ML estimates for known or invented materials (not simulated directly):

CoSn2/GaN(0001) interface / ML-r2SCAN / interface energy: 1.26 J/m²